Surrogate-model predictions

With ML-estimated r2SCAN+rVV10, we obtain for Pnma HfSi (210) on top of Pnma MoGe<sub>2</sub> (101) a work of separation of 2.85 J/m².

Calculations on Fd-3m YRh<sub>2</sub> (111) on top of Fm-3m Rb<sub>2</sub>O (110) with ML-estimated r2SCAN+rVV10 (remark: this method failed a lab check: work of separation) yield a work of separation of 1.67 J/m².

Calculations on Pm-3m NbIr<sub>3</sub> (100) on top of Fd-3m LaRu<sub>2</sub> (100) with ML-estimated r2SCAN+rVV10 yield a work of separation of 4.65 J/m².

Calculations on R-3c Ti2O3(0001) on P42/nmc HfO2(001) with ML-estimated r2SCAN+rVV10 (remark: this method failed a lab check: work of separation) yield a work of separation of 1.84 J/m².

With ML-estimated r2SCAN+rVV10, we obtain for Fm-3m Ir (111) on top of P6<sub>3</sub>/mmc Mg (10-10) a work of separation of 3.45 J/m².

With ML-estimated r2SCAN+rVV10, we obtain for Pm-3n V<sub>3</sub>Ge (100) on top of P2<sub>1</sub>3 RuSi (100) (remark: this method failed a lab check: work of separation) a work of separation of 4.67 J/m².

With ML-estimated r2SCAN+rVV10, we obtain for I4/mmm Hf<sub>3</sub>Te<sub>2</sub> (001) on top of Pm-3m BaSnO<sub>3</sub> (100) (remark: this method failed a lab check: work of separation) a work of separation of 0.52 J/m².

With ML-estimated r2SCAN+rVV10, we obtain for P3<sub>1</sub>21 IrGe<sub>4</sub> (10-11) on top of P-6m2 MoP (10-10) a work of separation of 1.99 J/m².

Calculations on Fm-3m ZrO<sub>2</sub> (111) on top of R-3m KPrO<sub>2</sub> (0001) with ML-estimated r2SCAN+rVV10 yield a work of separation of 0.49 J/m².

With ML-estimated r2SCAN+rVV10, we obtain for Cmcm YSi (111) on top of P-3m1 Sm<sub>2</sub>O<sub>2</sub>S (0001) (remark: this method failed a lab check: work of separation) a work of separation of 1.39 J/m².

With ML-estimated r2SCAN+rVV10, we obtain for Mg(0001) on TaN-ended Ta2N(10−11) (ε-Fe2N structure) (remark: this method has passed no lab check, and failed one on pairs that react) a work of separation of 1.99 J/m².

Calculations on P6/mmm CoSn (0001) on top of Fm-3m Al (111) with ML-estimated r2SCAN+rVV10 yield a work of separation of 3.41 J/m².

Calculations on P6/mmm ScB<sub>2</sub> (11-20) on top of I4/mmm OsAl<sub>2</sub> (101) with ML-estimated r2SCAN+rVV10 (remark: this method failed a lab check: work of separation) yield a work of separation of 3.55 J/m².

Calculations on Fm-3m CaO (100) on top of I-42d AgGaSe<sub>2</sub> (110) with ML-estimated r2SCAN+rVV10 yield a work of separation of 0.45 J/m².

With ML-estimated r2SCAN+rVV10, we obtain for Pm-3m RuAl(110) on Fm-3m Pb(100) a work of separation of 2.18 J/m².

Calculations on I4<sub>1</sub>md NbAs (001) on top of P6<sub>3</sub>/mmc Sr (10-10) with ML-estimated r2SCAN+rVV10 yield a work of separation of 2.07 J/m².

With ML-estimated r2SCAN+rVV10, we obtain for P-3m1 Zr<sub>5</sub>Te<sub>6</sub> (10-10) on top of P6<sub>3</sub>/mmc NbSe<sub>2</sub> (0001) a work of separation of 0.5 J/m².

Calculations on I41/amd Sn(101) on I4/mmm Bi2O2Te(101) with ML-estimated r2SCAN+rVV10 (remark: this method failed a lab check: work of separation) yield a work of separation of 0.59 J/m².

Calculations on P63/mmc Tb(10-10) on P-6m2 WC(10-10) with ML-estimated r2SCAN+rVV10 yield a work of separation of 4.26 J/m².

Calculations on Cmcm ZrSi (111) on top of R-3m As (0001) with ML-estimated r2SCAN+rVV10 yield a work of separation of 1.04 J/m².

Calculations on Pmmn TaNi<sub>3</sub> (100) on top of Pnma SrCaSn (001) with ML-estimated r2SCAN+rVV10 (remark: this method failed a lab check: work of separation) yield a work of separation of 2.13 J/m².

With ML-estimated r2SCAN+rVV10, we obtain for P-3m1 SiTe2(01-11) on P6/mmm LaGa2(0001) a work of separation of 2.26 J/m².

Calculations on Be (0001) on top of corundum-structured Al<sub>2</sub>O<sub>3</sub> (01−12) with ML-estimated r2SCAN+rVV10 (remark: this method failed a lab check: a work of adhesion's change between two substrates) yield a work of separation of 1.19 J/m².

Calculations on P-4m2 CdZnTe2(112) [zincblende (110)] on Fm-3m PbTe(110) with ML-estimated r2SCAN+rVV10 yield a work of separation of 0.67 J/m².